{"compound": "Ca9Sc7Co14SiRh", "space_group": "Cmcm", "method": "ML-r2SCAN", "bulk modulus B [GPa]": 57}